According to ML-RPBE, the (103) surface of La2In3Ge3 in Pmmm has an adsorption energy of CO by RPBE of -0.47 eV.